ML-r²SCAN+rVV10 with HSE06 band edges predicts that a tetragonal Sn(100) contact to tetragonal Sr₃Ti₂O₇(001) (remark: this method failed a lab check) has an electron barrier of 0.4 eV.
ML-r²SCAN+rVV10 with HSE06 band edges predicts that a hexagonal Dy(10-10) contact to tetragonal SnO₂(100) (remark: this method failed a lab check; 4f levels left out) has an electron barrier of -0.7 eV.
ML-r²SCAN+rVV10 with HSE06 band edges predicts that a rock-salt NdSb(100) contact to trigonal HfS₂(0001) (remark: this method failed a lab check; 4f levels left out) has an electron barrier of 0.2 eV.
ML-r²SCAN+rVV10 with HSE06 band edges gives a tetragonal FePd(001) contact to orthorhombic Sr₃P₄(010) (remark: this method failed a lab check) an electron barrier of 0.6 eV.
ML-r²SCAN+rVV10 with HSE06 band edges gives I4/mcm W5Si3(110) on R-3c ScBO3(10-14) (remark: this method failed a lab check) an electron barrier of 1.9 eV.
ML-r²SCAN+rVV10 with HSE06 band edges gives a rock-salt LaBi(100) contact to hexagonal WSe₂(0001) (remark: this method failed a lab check) an electron barrier of 0.3 eV.
ML-r²SCAN+rVV10 with HSE06 band edges predicts that a hexagonal PtSb(10-11) contact to rhombohedral BiFeO₃(11-20) (remark: this method failed a lab check) has an electron barrier of 1.3 eV.
ML-r²SCAN+rVV10 with HSE06 band edges gives a ZrSi2-type HfGe₂(001) contact to hexagonal GaN(10-10) (remark: this method failed a lab check) an electron barrier of 0.9 eV.
ML-r²SCAN+rVV10 with HSE06 band edges predicts that a cubic TiW(111) [bcc (111)] contact to cubic NaCl(100) (remark: this method failed a lab check) has an electron barrier of 1.4 eV.
ML-r²SCAN+rVV10 with HSE06 band edges gives a fcc Ag(111) contact to CaV₂O₆(100) [Pbcn] (remark: this method failed a lab check) an electron barrier of 1.1 eV.
ML-r²SCAN+rVV10 with HSE06 band edges gives Pm-3m BaMoO3(100) on I4/mmm Ba2ZnN2(001) (remark: this method failed a lab check) an electron barrier of 0.2 eV.
ML-r²SCAN+rVV10 with HSE06 band edges predicts that a hexagonal AuSn(10-11) contact to tetragonal AuI(001) (remark: this method failed a lab check) has an electron barrier of 1.2 eV.